Machine-learning estimates, not calculations

monoclinic HfO2, interstitial Cu next to interstitial N | surrogate HSE06 | pair binding energy at total charge 0 0.86 eV
wurtzite AlN, interstitial vanadium diffusion, q=+1 | ML-DFT (r2SCAN) | migration barrier 2.37 eV
θ-Al2O3, vacancy on the Al site next to the Al vacancy | surrogate HSE06 | binding energy (positive if they attract) (Fermi level at the valence band's top) 0.22 eV
4H-SiC, Cl_C substitutional defect and an interstitial Be atom side by side | surrogate HSE06 (remark: shallow levels aren't counted) | E(+2/+1) − E_VBM 1.89 eV